Neural-network predictions for known or invented materials (not first-principles results)

We ran an ML model of a dielectric-dependent hybrid+SOC on the interface of BaxPb1−xTiO3 (x = 0.5) with LaGaxSc1−xO3 (x = 0.25), pseudomorphic on NdScO3(001) (remark: this method failed a lab check) and found that its valence band step from LaGa0.25Sc0.75O3 to Ba0.5Pb0.5TiO3 is 0.8 eV.
When a Hf2Ga3/CdSe(000-1) stack is calculated with ML-r2SCAN with HSE06 band edges (remark: this method failed a lab check), the Schottky barrier Φn is 0.2 eV.
We ran ML-r²SCAN on Ba2SnF8 (C2/m) and found that its hole mass is 9 m_e.
We ran ML-r²SCAN on a PtIn2/β-Ga2O3(-201) stack and found that its interface energy per unit area is 1.3 J m-2.
We ran ML-r²SCAN on Al2GaSi9As5N10 (C2) and found that its optical dielectric constant is 6.1.
When KAs4N6I (P6/mmm) is calculated with ML-r2SCAN+rVV10, the hole mass is 1.0 m_e.
We ran ML-r²SCAN on Sr2BiScSe6 (P2_1/c) and found that its static k value is 29.
When CaMnAl2O6 (P212121) is calculated with ML-r2SCAN+U+rVV10, the incompressibility is 190 GPa.
When an orthorhombic IrSi(010) contact to trigonal Nd2O2S(0001) is calculated with ML-r2SCAN+rVV10 with HSE06 band edges (remark: this method failed a lab check; 4f levels left out), the Schottky barrier Φn is 1.2 eV.
We ran ML-r²SCAN on a PtSn/GaAs(110) stack and found that its interface energy per unit area is 0.8 J m-2.
When Sr2RuAsO6 (I4/m) is calculated with ML-r2SCAN+U, the estimated band gap Eg is 0.4 eV.
When Tl(0001) on AlF3(01−12) (rhombohedral trifluoride structure) is calculated with ML-r2SCAN+rVV10 with HSE06 band edges, the Schottky barrier Φn is 1.3 eV.
When BaY2Ag3 (P4/mmm) is calculated with ML-HSE06, the estimated band gap Eg is 0.0 eV.
When a stack with a mixed oxide of phosphorus (75%) and actinium (25%) between amorphous SiO2 and amorphous HfO2 is calculated with ML-r²SCAN (remark: a learned potential made the glass; this method failed a lab check; the HfO2 is largely crystalline), the threshold voltage shift is -0.54 V.
We ran ML-RPBE on the (110) surface of Y2PbTl (Fm-3m) and found that its energy of adsorption of CO (GGA-RPBE) is -1.1 eV.
We ran ML-r2SCAN+rVV10 with HSE06 band edges on the Mo(110)/4H-structured SiC(11−20) interface and found that its Schottky barrier Φn is 1.4 eV.
We ran ML-r²SCAN on SrBi2O6 (P-31m) (remark: without LO-TO splitting) and found that its highest-frequency Γ mode without LO–TO splitting is 577 cm⁻¹.
We ran ML-r²SCAN on Ta3Si (Pm-3n) and found that its direction-averaged coefficient of linear thermal expansion (CLTE) at room temperature is 7 ×10⁻⁶ K⁻¹.
When N on O's site in Bi2GeO5 (Cmc21) (in the growth that favours it most) is calculated with ML-r2SCAN with HSE06 band edges (remark: further charges may be stable), the formation energy with the Fermi level at midgap is 2.7 eV.
We ran ML-r2SCAN+rVV10 on bilayer La2O3 (remark: this method failed a lab check) and found that its separation energy per unit area is 0.38 J m-2.
When amorphous La49Hf34Te17 oxide is calculated with ML-r2SCAN+rVV10 (remark: a learned potential made the glass), the density ρ is 7.0 g/cc.
We ran ML-r²SCAN on Ba3Al3As5 (R-3c) and found that its estimated band gap Eg is 1.7 eV.
We ran ML-r²SCAN on Si in dilute solid solution in Tc (P6_3/mmc) and found that its solution energy E_sol (elemental solute reference) is -0.8 eV.
When HfTi4O10 (P-42_1m) is calculated with ML-HSE06, the estimated band gap Eg is 3.7 eV.